# Surrogate-model predictions for known or invented materials (not calculations)

ML-r2SCAN run on K4Na4MgZnP4 [P-1], at 300 K finished: isotopically pure lattice thermal conductivity = 0.91 W/(m K)
ML-r2SCAN run on Cd2(SeO4)F2 [C2/c], at 300 K finished: isotopically pure lattice thermal conductivity = 1.46 W/(m K)
ML-r²SCAN+rVV10 run on C6H8N2O6 [P63] finished: mean lattice thermal conductivity with one isotope of each element at 300 K by the Boltzmann equation in r2SCAN = 1.95 W/(m K)
ML-r²SCAN+rVV10 run on La3Mn2P3W2O15 [Pmm2] finished: mean lattice thermal conductivity with one isotope of each element at 300 K by the Boltzmann equation in r2SCAN = 2.03 W/(m K)
ML-r2SCAN run on AgZnNbO4 [P21/c], at 300 K finished: isotopically pure lattice thermal conductivity = 1.39 W/(m K)
ML-r2SCAN run on Ca3VZn4F19 [C2/m] finished: mean lattice thermal conductivity with one isotope of each element at 300 K by the Boltzmann equation in r2SCAN = 1.35 W/(m K)
ML-r²SCAN+rVV10 run on LiIn3TlP3TeS [C2] finished: mean lattice thermal conductivity with one isotope of each element at 300 K by the Boltzmann equation in r2SCAN = 5.3 W/(m K)
ML-r2SCAN run on MgSi4Ni3Sn2Hg2P12 [Cc] finished: mean lattice thermal conductivity with one isotope of each element at 300 K by the Boltzmann equation in r2SCAN = 3.6 W/(m K)
ML-r2SCAN run on Y2ZrS5 [Pnma], at 300 K finished: isotopically pure lattice thermal conductivity = 3.5 W/(m K)
ML-r2SCAN run on ScGaF6 [Fm-3m], at 300 K finished: isotopically pure lattice thermal conductivity = 6.9 W/(m K)
ML-r2SCAN run on Sc2S3 (scandium(III) sulfide) [Pnma], at 300 K finished: isotopically pure lattice thermal conductivity = 3.4 W/(m K)
ML-r2SCAN run on Li12MnO7 [R-3m], at 300 K finished: isotopically pure lattice thermal conductivity = 5.6 W/(m K)
ML-r²SCAN+rVV10 run on K2Te2 (potassium ditelluride) [P63/mmc], at 300 K finished: isotopically pure lattice thermal conductivity = 0.64 W/(m K)
ML-r2SCAN run on NaGaS2 [R-3m], at 300 K finished: isotopically pure lattice thermal conductivity = 2.71 W/(m K)
ML-r2SCAN run on Ni2Hf3S6 [P31m] finished: mean lattice thermal conductivity with one isotope of each element at 300 K by the Boltzmann equation in r2SCAN = 5.3 W/(m K)
ML-r2SCAN run on Cs(N3)2 [P2/m] finished: mean lattice thermal conductivity with one isotope of each element at 300 K by the Boltzmann equation in r2SCAN = 0.61 W/(m K)